Estimated by a model fitted to DFT

| formula | method | remark | W$_{sep}$ [J/m2] |
|---|---|---|---|
| P4/mmm TiAlN2(001) [rock salt (100)] on P63/mmc C(0001) | ML-predicted r²SCAN+rVV10 | - | 0.83 |
| interface between Pt(111) and GaN(10$\bar{1}$0) | ML-predicted r²SCAN+rVV10 | this method failed its lab check | 2.36 |
| GeO$_{2}$(10$\bar{1}$0) [P3$_{1}$21] grown on AlGaN$_{2}$(100) [Pmc2$_{1}$] [wurtzite (11-20)] | ML-predicted r²SCAN+rVV10 | - | 3.43 |
| Cu$_{3}$Al(100) [Pmmn] grown on NbIr(100) [P4/mmm] | ML-predicted r²SCAN+rVV10 | - | 4.18 |